Surrogate-model predictions

surrogate r²SCAN+rVV10 run on SrTl(110) [Pm-3m] deposited on Mg2Si(110) [Fm-3m] (remark: this method failed a lab check: work of separation) finished: ideal work of separation (W_sep) = 1.19 J/m²
surrogate r²SCAN+rVV10 run on Cu3Al(001) [Pmmn] deposited on Co(0001) [P63/mmc] finished: ideal work of separation (W_sep) = 3.78 J/m²
surrogate r²SCAN+rVV10 run on P-3m1 SiTe2(0001) on Fd-3m TiW(100) [bcc (100)] finished: ideal work of separation (W_sep) = 3.11 J/m²
surrogate r²SCAN+rVV10 run on Pm-3n Mo3Ge(100) on P-4m2 AlInP2(001) [zincblende (100)] (remark: this method failed a lab check: work of separation) finished: ideal work of separation (W_sep) = 2.52 J/m²
surrogate r²SCAN+rVV10 run on Pm-3m CuAu3(110) on P41212 SiO2(100) (remark: this method failed a lab check: work of separation) finished: ideal work of separation (W_sep) = 1.71 J/m²
surrogate r²SCAN+rVV10 run on ZrMo2(111) [Fd-3m] deposited on PdSb2(111) [Pa-3] finished: ideal work of separation (W_sep) = 4.17 J/m²
surrogate r²SCAN+rVV10 run on La(001) on B-ended HfB2(0001) (aluminium diboride structure) (remark: this method has passed no lab check, and failed one on pairs that react) finished: separation work = 4.41 J/m²
surrogate r²SCAN+rVV10 run on Ag(100) [Fm-3m] deposited on Rb2HgO2(101) [I4/mmm] (remark: this method failed a lab check: work of separation) finished: ideal work of separation (W_sep) = 0.5 J/m²
surrogate r²SCAN+rVV10 run on TiH2(101) [I4/mmm] deposited on Ti3Se4(10-10) [P63/m] finished: ideal work of separation (W_sep) = 1.33 J/m²
surrogate r²SCAN+rVV10 run on Co2MnSi(111) [Fm-3m] deposited on AgCd2GaS4(100) [Pmn21] (remark: this method failed a lab check: work of separation) finished: ideal work of separation (W_sep) = 2.12 J/m²
surrogate r²SCAN+rVV10 run on Ta2Si(101) [I4/mcm] deposited on RbTmO2(10-14) [R-3m] (remark: this method failed a lab check: work of separation) finished: ideal work of separation (W_sep) = 1.45 J/m²
surrogate r²SCAN+rVV10 run on Pd(100) [Fm-3m] deposited on TaAs(101) [I41md] finished: ideal work of separation (W_sep) = 3.87 J/m²
surrogate r²SCAN+rVV10 run on NbN(10-12) [P-6m2] deposited on Y2C3(100) [I-43d] finished: ideal work of separation (W_sep) = 3.63 J/m²
surrogate r²SCAN+rVV10 run on Au(001) on WSi2(101) (molybdenum disilicide structure) (remark: this method has passed no lab check, and failed one on pairs that react) finished: separation work = 2.83 J/m²
surrogate r²SCAN+rVV10 run on MgAl2O4(110) [Fd-3m] deposited on CaSnO3(001) [Pnma] finished: ideal work of separation (W_sep) = 2.68 J/m²
surrogate r²SCAN+rVV10 run on Cmcm ScGe(001) on R-3c NaNO3(10-14) (remark: this method failed a lab check: work of separation) finished: ideal work of separation (W_sep) = 1.02 J/m²